These calculated values have been blurred a little, so none is exact.

With the approximate HSE06 hybrid DFT functional, the metastable (1+/0) donor level below the conduction band for a hydrogen interstitial defect next to substitutional hafnium on the germanium site (H_i–Hf_Ge) in quartz-type germanium(IV) oxide works out to 0.6 eV.
Estimated metastable (1-/2-) double acceptor level below the conduction band for nitrogen on a lattice site next to aluminum on a lattice site (N_Ge–Al_Ge) in diamond-cubic germanium (approximate HSE06 hybrid DFT): about 0.29 eV.
Here the metastable (2+/1+) double donor level below the conduction band for substitutional phosphorus on the nitrogen site next to substitutional magnesium on the gallium site (P_N–Mg_Ga) in wurtzite gallium mononitride (P6_3mc, #186) (remark: Mg_Ga–P_N can rearrange into a lower defect) is given by approximate HSE06 hybrid DFT as about 2.5 eV.
The metastable (1+/0) donor level below the conduction band for a vacant titanium site next to substitutional lanthanum on the strontium site (Va_Ti–La_Sr) in tetragonal strontium titanium trioxide (I4/mcm, #140) (remark: sensitive to the host's soft mode; the perfect host can distort, which the reference lacks; the host may rearrange around La_Sr–v_Ti(+1); the host may rearrange around La_Sr–v_Ti(0); La_Sr–v_Ti can rearrange into a lower defect), according to approximate HSE06 hybrid DFT, is 2.35 eV.
In the case of substitutional zirconium on the gallium site next to substitutional nitrogen on the oxygen site (Zr_Ga–N_O) in monoclinic gallium sesquioxide (remark: N_O–Zr_Ga(+5) may not be converged; the host may rearrange around N_O–Zr_Ga(+5)), the metastable (5+/4+) transition level below the conduction band from approximate HSE06 hybrid DFT is 3.7 eV.
Note that the approximate HSE06 hybrid DFT metastable (0/1-) acceptor level below the conduction band for Al on Ga's site next to interstitial H in wurtzite GaN (P63mc) is about 1.09 eV.
Within the approximate HSE06 hybrid DFT approximation, the metastable (2+/1+) double donor level below the conduction band for a vacant indium site next to substitutional nitrogen on the oxygen site (Va_In–N_O) in bixbyite diindium trioxide takes the value -0.2 eV.
The entry for a vacant oxygen site next to substitutional aluminum on the hafnium site (Va_O–Al_Hf) in HfZrO4 (hafnium zirconate) (Pc, #7, ordered alloy phase) records the approximate HSE06 hybrid DFT metastable (2-/3-) triple acceptor level below the conduction band as about 0.29 eV.
In this work, the metastable (1+/0) donor level below the conduction band for substitutional niobium on the zirconium site next to substitutional calcium on the zirconium site (Nb_Zr–Ca_Zr) in monoclinic zirconium(IV) oxide (P2_1/c, #14) (remark: the host may rearrange around Ca_Zr–Nb_Zr(+1)) at the approximate HSE06 hybrid DFT level is about 4.1 eV.
Within the approximate HSE06 hybrid DFT approximation, the metastable (1-/2-) double acceptor level below the conduction band for a vacant aluminum site next to substitutional nitrogen on the oxygen site (Va_Al–N_O) in rhombohedral lanthanum aluminium oxide (R-3c, #167) takes the value 2.9 eV.
Property: metastable (2+/1+) double donor level below the conduction band; system: a vacant selenium site next to substitutional indium on the zinc site (Va_Se–In_Zn) in sphalerite zinc monoselenide; approximate HSE06 hybrid DFT value: about 2.2 eV.
